Task: estimate the ML-r2SCAN+rVV10 result for the MgGa$_{2}$O$_{4}$(001) (spinel type)–Pb(111) interface (remark: this method failed a lab check).
Answer: interfacial work of separation 0.45 J m-2

Q: What does ML-r2SCAN+rVV10 give for the Ti-terminated Ti$_{3}$AlC$_{2}$(0001) (312 MAX type)–K(110) interface (remark: this method failed a lab check)?
A: The interfacial work of separation is 1.08 J m-2.

Q: What does ML-r2SCAN+rVV10 give for the BeAl$_{2}$O$_{4}$(101) (olivine type)–Pt(111) interface (remark: this method failed a lab check)?
A: The interfacial work of separation is 1.22 J m-2.

Q: What does ML-r2SCAN+rVV10 give for the Mo$_{2}$B(101) (CuAl2 type)–Au(111) interface (remark: this method failed a lab check)?
A: The interfacial work of separation is 3.34 J m-2.